# Predictions of a model fitted to DFT for materials that may not exist (not calculations)

amorphous As12S33Se55
functional: ML-r²SCAN
remark: a learned potential made the glass
total dielectric constant (electronic + ionic): 7.3

amorphous Al2O3-B2O3-MgO-GeO2 (30.1 mol% Al2O3, 19.1 mol% GeO2 and 16.9 mol% B2O3, balance MgO)
functional: ML-r²SCAN
remark: a learned potential made the glass
total dielectric constant (electronic + ionic): 8

amorphous As9Sb8Se83
functional: ML-r²SCAN
remark: a learned potential made the glass
total dielectric constant (electronic + ionic): 12

amorphous Mg0.32Si0.3B0.29La0.09OxNy (N/(N+O) = 0.48)
functional: ML-r²SCAN
remark: a learned potential made the glass
total dielectric constant (electronic + ionic): 10

amorphous Ge5S24Se71
functional: ML-r²SCAN
remark: a learned potential made the glass
total dielectric constant (electronic + ionic): 6.9

amorphous Al0.78Si0.22OxNy (N/(N+O) = 0.18)
functional: ML-r²SCAN
remark: a learned potential made the glass
total dielectric constant (electronic + ionic): 8

amorphous Ge41As31Se28
functional: ML-r²SCAN
remark: a learned potential made the glass
total dielectric constant (electronic + ionic): 19

amorphous In2O3-MgO-Ga2O3 (34.4 mol% In2O3 and 21.9 mol% Ga2O3, balance MgO)
functional: ML-r²SCAN
remark: a learned potential made the glass
total dielectric constant (electronic + ionic): 13

amorphous Ti57Al31B12 oxynitride with 45% N
functional: ML-r²SCAN
remark: a learned potential made the glass
total dielectric constant (electronic + ionic): 21

amorphous Sb22Sn14Y37S27
functional: ML-r²SCAN
remark: a learned potential made the glass
total dielectric constant (electronic + ionic): 25

amorphous Ge21S18Se55Si6
functional: ML-r²SCAN
remark: a learned potential made the glass
total dielectric constant (electronic + ionic): 6.7

amorphous Sn0.82B0.18O1.91
functional: ML-r²SCAN
remark: a learned potential made the glass
total dielectric constant (electronic + ionic): 13

amorphous Ge48S14Te38
functional: ML-r²SCAN
remark: a learned potential made the glass
total dielectric constant (electronic + ionic): 28

amorphous Si69Sr31 oxynitride with 20% N
functional: ML-r²SCAN
remark: a learned potential made the glass
total dielectric constant (electronic + ionic): 8

amorphous Si0.78Ti0.14Ta0.05Ba0.03O1.995
functional: ML-r²SCAN
remark: a learned potential made the glass
total dielectric constant (electronic + ionic): 5.5

amorphous Ta2O5-Al2O3-La2O3 (36 mol% Al2O3 and 23 mol% La2O3, balance Ta2O5)
functional: ML-r²SCAN
remark: a learned potential made the glass
total dielectric constant (electronic + ionic): 16